Machine-learning estimates, not calculations

film of trigonal Ti2O(10-10) on tetragonal TaP(001) by estimated r²SCAN+rVV10 -> work of interfacial separation 4.79 J/m^2
C2/m TiO(001) on P63/mmc Dy(0001) by estimated r²SCAN+rVV10 -> work of interfacial separation 2.92 J/m^2